These calculated values have been blurred a little, so none is exact

formula & system & method & remark & result \\
\hline
wurtzite AlN & Y_Al-Zr_Al pair & approximate HSE06 & - & 0/-1 thermodynamic level (from VBM) 5.16 eV \\
monoclinic HfO2 & interstitial H next to interstitial N & approximate HSE06 & the host may rearrange around H_i–N_i(-4); H_i–N_i(-4) may not be converged; H_i–N_i can rearrange into a lower defect; N_i(-3) can rearrange into a lower defect; the host may rearrange around N_i(-3); N_i can rearrange into a lower defect & binding energy of the -4 complex 0.01 eV \\
3C-SiC & P substituting for Si directly beside Al occupying one Si site & approximate HSE06 & Al_Si(0) may not be converged & neutral-state association energy 2.2 eV \\